Surrogate-model predictions

ZnAl2O4(001) with an Al(001) overlayer by ML-predicted r²SCAN+rVV10 (remark: this method failed a lab check: a work of adhesion's change between two substrates) => work of separation 1.26 J/m²